ML estimates for real and hypothetical materials (not simulated directly).

Q: What does ML-r²SCAN give for Zn2Ag5Sr [Immm, orthorhombic]?
A: The wavelength (dip in reflectance) is 603 nm.

Q: What does ML-r²SCAN give for Au6Pd3Ga10In4Mn2Sc5 [Amm2, orthorhombic]?
A: The wavelength (dip in reflectance) is 491 nm.

Task: estimate the ML-r²SCAN result for SnPdSi2 [C2/m, monoclinic].
Answer: wavelength (dip in reflectance) 522 nm

Q: What does ML-r²SCAN give for Y5Pd6Ag [Immm]?
A: The wavelength (dip in reflectance) is 421 nm.

Task: estimate the ML-r²SCAN result for Ba2Pd7In12 [P-6].
Answer: wavelength (dip in reflectance) 457 nm

Q: What does ML-r²SCAN give for PtPdMn [Pmm2, orthorhombic]?
A: The wavelength (dip in reflectance) is 556 nm.

Task: estimate the ML-r²SCAN result for actinium dihydride [Fm-3m, cubic].
Answer: wavelength (dip in reflectance) 572 nm

Task: estimate the ML-r²SCAN result for Fe6Y5La [Pmc21, orthorhombic].
Answer: wavelength (dip in reflectance) 518 nm

Q: What does ML-r²SCAN give for NdHf [Pm-3m]?
A: The wavelength (dip in reflectance) is 542 nm.

Task: estimate the ML-r²SCAN+rVV10 result for BiPtCa [F-43m, cubic].
Answer: wavelength (dip in reflectance) 642 nm

Task: estimate the ML-r²SCAN result for Sn5PtY [P4/mmm, tetragonal].
Answer: wavelength (dip in reflectance) 487 nm

Task: estimate the ML-r²SCAN result for VY2O [Pmmn, orthorhombic].
Answer: wavelength (dip in reflectance) 503 nm

Task: estimate the ML-r²SCAN result for Ir2Ag2Mg2Ca3Sr3 [I-4m2, tetragonal].
Answer: wavelength (dip in reflectance) 474 nm

Task: estimate the ML-r²SCAN result for Cu4AuSc [Pmma, orthorhombic].
Answer: wavelength (dip in reflectance) 574 nm

Task: estimate the ML-r²SCAN result for PdSi4 [P21/c, monoclinic].
Answer: wavelength (dip in reflectance) 618 nm

Task: estimate the ML-r²SCAN result for Ga4CuPd [C2/m, monoclinic].
Answer: wavelength (dip in reflectance) 587 nm

Q: What does ML-r²SCAN give for Pd14Zn3Nb2Hf2 [I4/mmm, tetragonal]?
A: The wavelength (dip in reflectance) is 555 nm.

Q: What does ML-r²SCAN give for PdMoZr2 [Fm-3m, cubic]?
A: The wavelength (dip in reflectance) is 440 nm.

Task: estimate the ML-r²SCAN result for AlNi3Mg2 [P63/mmc, hexagonal].
Answer: wavelength (dip in reflectance) 438 nm

Task: estimate the ML-r²SCAN result for Bi3GaNi4Ca2 [P-4m2, tetragonal].
Answer: wavelength (dip in reflectance) 466 nm

Q: What does ML-r²SCAN give for PdN4 [C2/m, monoclinic]?
A: The wavelength (dip in reflectance) is 503 nm.

Task: estimate the ML-r²SCAN result for InRhCu2 [Fm-3m, cubic].
Answer: wavelength (dip in reflectance) 497 nm

Task: estimate the ML-r²SCAN result for RuCu18Cd3Mg5Ce3 [Amm2, orthorhombic].
Answer: wavelength (dip in reflectance) 445 nm

Q: What does ML-r²SCAN+rVV10 give for KPo4Te3 [P4/mmm]?
A: The wavelength (dip in reflectance) is 543 nm.

Q: What does ML-r²SCAN give for TlZnTm [P63/mmc, hexagonal]?
A: The wavelength (dip in reflectance) is 463 nm.

Task: estimate the ML-r²SCAN+rVV10 result for Bi3Se2S2 [C2/m, monoclinic].
Answer: wavelength (dip in reflectance) 717 nm

Q: What does ML-r²SCAN give for AuPdRu2Sc4 [R-3m, rhombohedral]?
A: The wavelength (dip in reflectance) is 434 nm.

Q: What does ML-r²SCAN give for Zr2TaAl [P4/mmm]?
A: The wavelength (dip in reflectance) is 597 nm.

Q: What does ML-r²SCAN give for Pt12Ti21Y9Sr3C26 [P4/nmm, tetragonal]?
A: The wavelength (dip in reflectance) is 517 nm.

Q: What does ML-r²SCAN give for Sc5Ni3PRu3 [C2/m, monoclinic]?
A: The wavelength (dip in reflectance) is 468 nm.

Q: What does ML-r²SCAN give for SrWCrSn2 [I-4m2]?
A: The wavelength (dip in reflectance) is 531 nm.

Task: estimate the ML-r²SCAN result for ZnAl4Mn4Mg2 [R-3m, rhombohedral].
Answer: wavelength (dip in reflectance) 491 nm